Every entry in this file is a machine-learned estimate of what the listed functional would return, not a calculated or measured result. Some random noise has been added.

The ML-predicted HSE06 hybrid DFT data give the binding energy (positive if they attract) (between neutral defects) for the copper–magnesium complex (Cu_{Ge}–Mg_{Si}) in zinc-blende Si0.5Ge0.5 (ordered alloy structure) as 1.4 eV.
With exchange and correlation described by ML-predicted HSE06 hybrid DFT, the pairing energy for neutral pair from neutral constituents (> 0 is attractive) for the Feᵢ-Re_{Si} complex in zinc blende SiGe (an ordered alloy) is about 2.11 eV.
In the case of the Ta_i defect attached to a dopant-vacancy complex of composition N2V in α-germanium (remark: all defects neutral), the stepwise interstitial binding energy from ML-predicted HSE06 hybrid DFT is 5.3 eV.
In ML-predicted HSE06 hybrid DFT, the incremental interstitial binding energy associated with a vacancy whose nearest neighbours include two Sn in Si with vanadium at an interstitial site attached (remark: all defects neutral) is 2.1 eV.
Here the neutral-interstitial binding energy for the defect in diamond-cubic Ge (Fd-3m) made by adding a single hafnium interstitial to a dopant-vacancy complex of composition B4V is given by ML-predicted HSE06 hybrid DFT as 5.32 eV.
